# Machine-learning estimates for possibly hypothetical materials

Formula; Method; Remark; Electron Schottky barrier [eV]
tetragonal MnGa(101)/hexagonal CdSe(0001)B contact, lattice match 2; ML-r2SCAN+rVV10 with HSE06 band edges; this method failed a lab check; 0.1